These calculated values have been blurred a little, so none is exact

## ferroelectric orthorhombic HfO$_2$, Ta atom occupying a Hf lattice site complexed with an Y atom occupying a Hf lattice site
approximate HSE06 results
remark: some electrons of Ta_Hf–Y_Hf(-3) may be the host's own; some electrons of Ta_Hf–Y_Hf(-4) may be the host's own
(-4/-3) thermodynamic transition level above the valence band edge: 5.29 eV

## theta-Al2O3 (C2/m), Hf on Al's site next to N on O's site
approximate HSE06 results
(+1/+2) thermodynamic transition level above the valence band edge: 1.26 eV